Formula, Symmetry, Case, Theory, Remark, Result
interface between SbZr and a-SiO2, -, -, ML-r2SCAN, a learned potential made the glass; this method failed a lab check, "effective gate work function φ_m,eff 4.2 eV"
RbH2PO4·H2O, P21/c, -, ML-HSE06, -, predicted E_gap 7.2 eV
rhombohedral RbTmS2(0001) on tetragonal Ba2OTe(001), -, -, ML-r2SCAN+rVV10 with HSE06 band edges, 4f levels left out, barrier height for holes going from RbTmS2 to Ba2OTe 1.9 eV
YAg3PdO4, Amm2, -, ML-r2SCAN, -, plasma energy 1.8 eV
PrMnSi2, Cmcm, -, ML-r2SCAN, -, electron-phonon resistivity at 300 K 86 μΩ·cm
NCoIn, I4mm, -, ML-r2SCAN, -, rigidity modulus 54 GPa
V2CrB2, P4/mbm, -, ML-r2SCAN, -, predicted E_gap 0.0 eV
Nb5S2, I4/mmm, -, ML-r2SCAN, -, B_0 84 GPa
a-SiO2/a-HfO2 heterostructure with a ternary oxide interlayer of 50 cation% Cs and 50 cation% Mg, -, -, ML-r2SCAN, a learned potential made the glass; this method failed a lab check; the HfO2 is largely crystalline, V_t shift -1.38 V
Hf4Co2IrCu, R-3m, -, ML-r2SCAN, -, plasma energy 3.3 eV
rhodium(111)–bismuth telluride monolayer interface, -, -, ML-r2SCAN+rVV10, -, W_ad (unrelaxed) 1.9 J/m^2
Sc3MgRu8, R3m, (11-20) surface, ML-r2SCAN, -, surface energy σ 2.3 J/m^2
Al(111) on Nb2O5(100) (B-type pentoxide structure), -, -, ML-r2SCAN+rVV10 with HSE06 band edges, -, n-type barrier height 0.3 eV
Li5InS4, P2_1/m, -, "ML-HSE06, on the structure from r2SCAN", -, ε_∞ (HSE06) 4.1
ScNbO4, I-4, -, "ML-r2SCAN+rVV10, averaged at 300 K", -, average hole effective mass 6 mₑ
Ca2SnO2Te2, C2/m, -, ML-r2SCAN, -, ε_s 22
RuOCl, P4_2/m, -, ML-r2SCAN, without LO-TO splitting, top zone-centre optical mode 678 cm-1
CaSn2S3, P21/m, interstitial Co, "an ML model of the study of a defect (r2SCAN+rVV10, against HSE06's band edges)", further charges may be stable, mid-gap defect formation energy in the most favourable chemical-potential limit 1.6 eV
cubic boron arsenide (100) on tetragonal platinum(II) sulfide (101), -, -, ML-r2SCAN+rVV10 with HSE06 band edges, -, barrier height for holes going from BAs to PtS 0.6 eV
amorphous Al0.52Si0.27Sr0.21O1.53, -, -, ML-r2SCAN, a learned potential made the glass, predicted band gap including tail states 4.2 eV
Al5P3S3, Pc, (010) surface, ML-r2SCAN+rVV10, -, VBM depth below vacuum 6.2 eV
Bi2O2(SeO4), Ccce, -, ML-r2SCAN, -, predicted E_gap 2.7 eV
hexagonal niobium nitride (10-10) on top of α-CdP2(100), -, -, ML-r2SCAN+rVV10, this method failed a lab check, ideal work of separation (W_sep) 0.8 J/m^2
molybdenum(110)–germanium selenide monolayer interface, -, -, ML-r2SCAN+rVV10, -, W_ad (unrelaxed) 4.1 J/m^2